Wherever a method is named below, the value is a machine-learned estimate of what it would give, not a calculation or measurement. Some random noise has been added.

We consider interstitial Cr adjacent to one Na atom in an interstitial position in Si3N4, for which the ML-HSE06 pair binding energy (energy of the isolated neutral defects minus that of the neutral pair) is 1.11 eV.
The pair binding strength (energy by which the neutral pair lies below its separate neutral constituents) obtained with ML-HSE06 for substitutional Cl on the O site in the first coordination shell of an extra Ni atom between lattice sites in BeO (P63mc) is 0.22 eV.
Note on a pair of adjacent defects in Ga2O3 (C2/m) comprising the V_Ga defect and the Ba_Ga substitutional defect (remark: all defects neutral): binding energy with ML-HSE06 is about 2.9 eV.
Question: For an extra W atom between lattice sites next to the Pt_i defect in bixbyite Sc2O3, what is the defect binding energy (pair and separate parts all uncharged, positive means bound) in ML-HSE06? Answer: 1.9 eV.
The pair stabilization energy (energy saved by combining two neutral defects into a neutral complex) that ML-HSE06 assigns to C containing the Sb-on-C substitution and one Li atom in an interstitial position as nearest neighbours is 0.3 eV.
ML-HSE06 binding energy (neutral pair relative to its separate neutral parts, positive if bound) for a complex of a single Nb atom replacing Zn and the Te vacancy at nearest-neighbour separation in zinc-blende ZnTe: 0.7 eV.
Checked the ML-HSE06 pair stabilization energy (energy saved by combining two neutral defects into a neutral complex) for the 1NN complex of a single Ba atom replacing In with one Ta atom in an interstitial position in zinc-blende InP and got 2.1 eV.
The ML-HSE06 prediction for the neutral binding energy (referenced to the two isolated neutral defects, positive if pairing is favoured) of a defect pair in θ-Al2O3 with the P_O substitutional defect next to Re occupying one Al site is about 2.04 eV.
Property: pair dissociation energy (energy needed to split the neutral pair into isolated neutral defects); system: substitutional Se on the C site and a single In atom replacing Si in adjacent positions in the 4H-SiC lattice; ML-HSE06 value: 3.15 eV.
The entry for one C atom in place of a host As atom as a nearest neighbour of the Sc interstitial in zinc-blende GaAs (remark: all defects neutral) records the ML-HSE06 defect-pair binding energy as 1.5 eV.
Applied to an interstitial Nb atom trapped at the O vacancy in Al2O3 (C2/m), ML-HSE06 gives the defect-pair binding energy (all species neutral, positive for attraction) as 3.18 eV.
In this work, the binding energy (cost of moving the two defects far apart, all species neutral) for the nearest-neighbour configuration of F occupying one Se site and Au substituting for W in bulk 2H-WSe2 at the ML-HSE06 level is 2.08 eV.
